Machine-learning estimates, not calculations

When yttrium dodecaboride (110) covered by Zr5Te4 (100) is calculated with ML-predicted r2SCAN+rVV10, the work of separation W_sep is 1.65 J/m2.

When sodium sulfide (111) covered by lithium telluride (111) is calculated with ML-predicted r2SCAN+rVV10, the work of separation W_sep is 0.7 J/m2.

When TaNi3 (010) covered by iridium oxide (100) is calculated with ML-predicted r2SCAN+rVV10, the work of separation W_sep is 4.51 J/m2.

When aluminum tetraoxycarbide (010) covered by trichromium silicide (111) is calculated with ML-predicted r2SCAN+rVV10 (remark: this method failed a lab check: work of separation), the work of separation W_sep is 1.66 J/m2.

When P63/mmc Nb2AlC(0001) on Fm-3m GdSb(100) is calculated with ML-predicted r2SCAN+rVV10, the work of separation W_sep is 3.07 J/m2.

We ran ML-predicted r2SCAN+rVV10 on F-43m GaP(100) on P-4m2 AlGaAs2(100) [zincblende (110)] and found that its work of separation W_sep is 1.1 J/m2.

When uranium trioxide (110) covered by Sc5Si3 (10-10) is calculated with ML-predicted r2SCAN+rVV10 (remark: this method failed a lab check: work of separation), the work of separation W_sep is 3.22 J/m2.

When the yttrium orthovanadate (110) (zircon type)–calcium (001) interface is calculated with ML-predicted r2SCAN+rVV10 (remark: this method failed a lab check: a work of adhesion's change between two substrates), the work of separation W_sep is 1.33 J/m2.